Estimates for ideal, clean interfaces

ML-r²SCAN+rVV10 predicts that a film of orthorhombic Ir$_2$Si(001) on stannite Ag$_2$ZnSnS$_4$(103) (remark: this method failed a lab check: work of separation) has an interfacial work of separation of 2.12 J/m2. ML-r²SCAN+rVV10 gives P-6m2 WN(10-10) on Im-3m Ir3Ge7(100) an interfacial work of separation of 1.45 J/m2. ML-r²SCAN+rVV10 predicts that a film of trigonal Li$_2$ZrF$_6$(10$\bar{1}$0) on tetragonal Sr$_4$P$_2$O(101) has an interfacial work of separation of 0.52 J/m2. ML-r²SCAN+rVV10 gives the PtSi(111)–Y(0001) interface (remark: this method has passed no lab check, and failed one on pairs that react) an interfacial work of separation of 3.68 J/m2. ML-r²SCAN+rVV10 gives Pbam Y4C5(010) on P21/m TaSe3(001) an interfacial work of separation of 1.97 J/m2. ML-r²SCAN+rVV10 predicts that Pm-3m CoAl(111) on I4/mmm Ba2ZnN2(110) (remark: this method failed a lab check: work of separation) has an interfacial work of separation of 2.46 J/m2. ML-r²SCAN+rVV10 gives La(111) on LaOCl(001) (matlockite structure) (remark: this method failed a lab check: a work of adhesion's change between two substrates) an interfacial work of separation of 0.63 J/m2. ML-r²SCAN+rVV10 gives cubic Rb2PtCl6(110) with a rhombohedral AlF3(11-20) overlayer an interfacial work of separation of 0.52 J/m2. ML-r²SCAN+rVV10 gives the TaC(110)–Ta(110) interface (remark: this method has passed no lab check, and failed one on pairs that react) an interfacial work of separation of 5.34 J/m2. ML-r²SCAN+rVV10 predicts that a film of monoclinic TaAs$_2$(10$\bar{1}$) on tetragonal PdHg(101) has an interfacial work of separation of 1.39 J/m2. ML-r²SCAN+rVV10 predicts that a film of tetragonal MoO$_2$(001) on C40 TaGe$_2$(10$\bar{1}$0) has an interfacial work of separation of 2.41 J/m2. ML-r²SCAN+rVV10 predicts that Pmn21 Ag3AsS4(110) on Pna21 ZnSiN2(100) has an interfacial work of separation of 1.11 J/m2. ML-r²SCAN+rVV10 gives I41/amd Mo2N(100) on Pmn21 Cu2MgSiSe4(010) (remark: this method failed a lab check: work of separation) an interfacial work of separation of 1.35 J/m2. ML-r²SCAN+rVV10 predicts that a film of hexagonal AlN(0001)A on orthorhombic KCuO$_2$(110) has an interfacial work of separation of 1.47 J/m2. ML-r²SCAN+rVV10 predicts that P42/mnm IrO2(100) on Fd-3m HfMo2(100) has an interfacial work of separation of 6.24 J/m2. ML-r²SCAN+rVV10 gives a film of rhombohedral Ti$_8$C$_5$(01$\bar{1}$2) on cubic TaN(100) an interfacial work of separation of 4.71 J/m2.